# Output of a DFT surrogate for known or invented materials (not first-principles results)

ML-r2SCAN+rVV10 run on Pd2VTe6 in C2/m finished: modulus of elasticity in shear = 18.6 GPa
ML-DFT-r2SCAN run on Re/InP(110) interface finished: interfacial energy = 1.15 J/m^2
ML-r2SCAN with HSE06's shift run on a-SrAlNbOx (Sr:Al:Nb = 53:40:7) (remark: a learned potential made the glass; this method failed a lab check) finished: predicted optical band gap (Tauc) = 4.82 eV
ML-DFT-r2SCAN run on Ba4Pt2Au5 in P2/m finished: predicted band gap E_g = 0.00 eV
ML-DFT-r2SCAN run on Sc3Li4Ge2V2 in #166 finished: incompressibility = 58 GPa
ML-DFT-r2SCAN run on AsSi2 in #180, (10-12) surface finished: surface energy σ = 0.78 J/m^2
ML-DFT-r2SCAN run on Li7Ba2CuN4 in #44 finished: total (electronic + ionic) dielectric constant = 16.3
ML-DFT-HSE06 run on Ca7La2O10 in C2/m finished: predicted band gap E_g = 4.77 eV
ML-r2SCAN with HSE06 band edges run on ZrRu2/3C-SiC(100) interface (remark: this method failed a lab check) finished: electron injection barrier = 0.51 eV
ML-DFT-r2SCAN run on C in Mo at 600 K finished: ΔG_seg at grain boundaries = -2.26 eV
ML-r2SCAN with HSE06's shift run on a-In–Ge–Te–S (5 at.% In, 16 at.% Ge, 5 at.% Te and 74 at.% S) (remark: a learned potential made the glass; this method failed a lab check) finished: predicted optical band gap (Tauc) = 1.95 eV
ML-DFT-r2SCAN run on AcPt2In4 in #62 finished: plasma frequency ω_p = 3.70 eV
ML-DFT-r2SCAN run on MgSiTeO6 in #102, temperature: 300 finished: isotopically pure average lattice thermal conductivity at 300 K (r2SCAN, BTE) = 26.4 W m⁻¹ K⁻¹
ML-r2SCAN+rVV10 run on C6H8ClNO3 in #14 finished: predicted band gap E_g = 3.20 eV
ML-DFT-r2SCAN run on CuZn4Ga3 in C2/m finished: enthalpy of formation = 0.05 eV/atom
ML-DFT-r2SCAN run on SmZrO3Cl in C2/m finished: electron effective mass = 1.73 m₀
ML-r2SCAN+rVV10 run on FrZnSb in P4/nmm finished: modulus of elasticity in shear = 11.1 GPa
ML-r2SCAN+rVV10 run on P63/mmc Pr(0001) on I-4 Ni3P(100) (remark: this method failed a lab check) finished: work of separation (WoS) = 3.37 J/m^2
ML-r2SCAN+rVV10 with HSE06 band edges run on Mo(110) coating on YOF(0001) (rhombohedral oxyfluoride type) finished: electron injection barrier = 2.55 eV
ML-DFT-HSE06 run on Al2Si4O10(O2) in #2 finished: predicted band gap E_g = 5.66 eV
ML-r2SCAN+rVV10 with HSE06 band edges run on R-3m Bi2Se3(0001) on F-43m BeSe(110) finished: valence band step from BeSe to Bi2Se3 = 0.53 eV
ML-HSE06 with spin–orbit coupling run on GaSb0.9375As0.0625–InP0.8125As0.1875 heterointerface on Zn0.5Cd0.5Te(001) (remark: this method failed a lab check) finished: conduction band step from GaAs0.0625Sb0.9375 to InAs0.1875P0.8125 = -0.34 eV
ML-DFT-r2SCAN run on Zr3Si2/AlGaSb2(001) interface finished: interfacial energy = 0.57 J/m^2
ML-DFT-r2SCAN run on ZrRhZn in #63, (130) surface finished: surface energy σ = 1.66 J/m^2